Properties predicted by machine learning for known or invented materials (not calculations).

compound	functional	valence band offset ΔE<sub>v</sub> (positive if lower in the substrate) [eV]
Cmc21 BaMgF4(010) on P21/m TiS3(10-1), fit 2	ML-r2SCAN+rVV10 with HSE06 band edges	-4.65